Estimates for ideal, clean interfaces

crystal, theory, remark, work of separation [J/m²]
SrSn(111) covered by Ti2GaN(0001), ML-estimated r²SCAN+rVV10, -, 2.4
P42/mnm TaO2(100) on C2/c BiO2(100), ML-estimated r²SCAN+rVV10, this method failed a lab check: work of separation, 2.5
W2C(111) covered by Pb(111), ML-estimated r²SCAN+rVV10, -, 2.6
Bi2Se3(0001) covered by Hf2Te(100), ML-estimated r²SCAN+rVV10, this method failed a lab check: work of separation, 1.2
Nb3Ge(100) covered by Pt3Ge2(101), ML-estimated r²SCAN+rVV10, -, 4
NiSi2(111) covered by Nb(100), ML-estimated r²SCAN+rVV10, -, 4
NdS(100) covered by PtCoO2(01-12), ML-estimated r²SCAN+rVV10, -, 2.3
MoP(10-10) covered by TaNi2(001), ML-estimated r²SCAN+rVV10, -, 4.6